{"formula": "Li2RbBi2Br9", "sg": "P-3m1, No. 164", "xc": "ML-r2SCAN+rVV10", "me* (DOS) [m₀]": 0.86}
{"formula": "Cu3(ZrO3)2Cl2", "sg": "P-1, No. 2", "xc": "ML-r2SCAN", "me* (DOS) [m₀]": 6.1}
{"formula": "InAuSe2", "sg": "R-3m, No. 166", "xc": "ML-r2SCAN+rVV10", "me* (DOS) [m₀]": 0.35}
{"formula": "Ni3RuSb2(PO4)6", "sg": "Imma, No. 74", "xc": "ML-r2SCAN+U", "me* (DOS) [m₀]": 6.1}
{"formula": "Ga17O21N3", "sg": "Cm, No. 8", "xc": "ML-r2SCAN+rVV10", "me* (DOS) [m₀]": 0.27}
{"formula": "Cs2Bi2(SeO3)3F2", "sg": "Cm, No. 8", "xc": "ML-r2SCAN", "me* (DOS) [m₀]": 1.05}
{"formula": "Rb2Sr3Br8", "sg": "C2/m, No. 12", "xc": "ML-r2SCAN+rVV10", "me* (DOS) [m₀]": 0.39}
{"formula": "Mg3TiSe5", "sg": "P-1, No. 2", "xc": "ML-r2SCAN+rVV10", "me* (DOS) [m₀]": 3.4}
{"formula": "Sr3In2WO9", "sg": "Immm, No. 71", "xc": "ML-r2SCAN", "me* (DOS) [m₀]": 4.9}
{"formula": "RbSr2IO6", "sg": "R-3, No. 148", "xc": "ML-r2SCAN", "me* (DOS) [m₀]": 0.63}
{"formula": "CsLaBeSe3", "sg": "Cmcm, No. 63", "xc": "ML-r2SCAN+rVV10", "me* (DOS) [m₀]": 0.85}
{"formula": "Sr2Pd3O8", "sg": "R-3m, No. 166", "xc": "ML-r2SCAN", "me* (DOS) [m₀]": 4.3}